Estimates for ideal, clean interfaces

crystal & functional & remark & work of separation [J/m2] \\
\hline
Au(001) on B-ended ScB2(11−21) (aluminium diboride structure) & surrogate r2SCAN+rVV10 & this method has passed no lab check, and failed one on pairs that react & 2.8 \\
Ti$_{2}$O$_{3}$(01$\bar{1}$2) (R$\bar{3}$c)/In(110) (I4/mmm) interface & surrogate r2SCAN+rVV10 & - & 0.8 \\
CoSi(110) (P2$_{1}$3)/Nb$_{3}$Te(110) (Pm$\bar{3}$n) interface & surrogate r2SCAN+rVV10 & - & 5 \\
Os(0001) on Pd2Si(0001) (Fe2P structure) & surrogate r2SCAN+rVV10 & this method has passed no lab check, and failed one on pairs that react & 3.8 \\
TiGa$_{3}$(001) (I4/mmm)/Nb$_{2}$GaC(0001) (P6$_{3}$/mmc) interface & surrogate r2SCAN+rVV10 & - & 4.4 \\
ZrH$_{2}$(101) (I4/mmm)/Nb$_{3}$B$_{4}$(101) (Immm) interface & surrogate r2SCAN+rVV10 & - & 3.2 \\
PdAs$_{2}$(100) (Pa$\bar{3}$)/RuP$_{2}$(101) (Pnnm) interface & surrogate r2SCAN+rVV10 & this method failed a lab check: work of separation & 2.6 \\
Fm-3m ScAs(100) on P63/mmc RhTe(10-11) & surrogate r2SCAN+rVV10 & - & 1.6 \\
ZrGe(010) (Pnma)/PtSi(011) (Pnma) interface & surrogate r2SCAN+rVV10 & - & 2.8 \\
PtGe(001) (Pnma)/Mo$_{2}$B(101) (I4/mcm) interface & surrogate r2SCAN+rVV10 & - & 3.5 \\
Pt(111) on ThO2(111) (fluorite structure) & surrogate r2SCAN+rVV10 & this method failed a lab check: a work of adhesion's change between two substrates & 1.3 \\
Mo$_{3}$Te$_{4}$(10$\bar{1}$1) (R$\bar{3}$)/LuMg(110) (Pm$\bar{3}$m) interface & surrogate r2SCAN+rVV10 & - & 1.9 \\
V$_{2}$Se$_{9}$(110) (C2/c)/PbClF(001) (P4/nmm) interface & surrogate r2SCAN+rVV10 & - & 0.2 \\
Ti$_{5}$Se$_{4}$(100) (I4/m)/Ta$_{2}$Se(001) (P4/nmm) interface & surrogate r2SCAN+rVV10 & - & 0.5 \\
Sc$_{2}$Si$_{2}$O$_{7}$(110) (C2/m)/KF(100) (Fm$\bar{3}$m) interface & surrogate r2SCAN+rVV10 & - & 0.7 \\
Ti$_{3}$O(0001) (P$\bar{3}$1c)/FeAs$_{2}$(010) (Pnnm) interface & surrogate r2SCAN+rVV10 & this method failed a lab check: work of separation & 4.1 \\